Surrogate-model predictions

| Crystal | Space group | Case | Functional | Remark | Result |
|---|---|---|---|---|---|
| cubic diamond (C) | - | Cuᵢ–Ag_C pair | surrogate HSE06 | shallow levels aren't counted | trap level E_t − E_v (−1/−2) 3.63 eV |
| hexagonal GeO₂ | - | P_Ge–Lu_Ge pair | ML-estimated HSE06 | shallow levels aren't counted | trap level E_t − E_v (+1/0) 1.23 eV |
| zinc-blende GaAs | F-43m | Fe on Ga's site next to K on Ga's site | surrogate HSE06 | shallow levels aren't counted | trap level E_t − E_v (+1/0) 0.05 eV |
| 4H-SiC | P63mc | Hf on Si's site next to interstitial vanadium (V, which isn't a vacancy) | surrogate HSE06 | shallow levels aren't counted | trap level E_t − E_v (+3/+2) 0.52 eV |
| α-Al₂O₃ | R3̄c | Feᵢ–C_Al pair | estimated HSE06 | shallow levels aren't counted | trap level E_t − E_v (+1/0) 4.5 eV |
| α-quartz SiO₂ | P3₂21 | V_O–Se_O pair | estimated HSE06 | shallow levels aren't counted | trap level E_t − E_v (0/−1) 7.38 eV |
| wurtzite GaN | P63mc | Y on Ga's site next to a vacancy of N | ML-predicted HSE06 | shallow levels aren't counted | trap level E_t − E_v (0/−1) 3.1 eV |
| AlN | - | Fe_Al–Fe_Al pair | surrogate HSE06 | shallow levels aren't counted | trap level E_t − E_v (−1/−2) 3.99 eV |